Neural-network predictions for materials that may not exist (not calculations)

1. trigonal BaGeWO6 (P312, no. 149), (0001) slab: ML-r²SCAN isotropic surface stress f (tensile positive) -0.75 N/m
2. KNH2SeO3 (Pbcm), (100) surface: ML-r²SCAN isotropic surface stress f (tensile positive) 0.11 N/m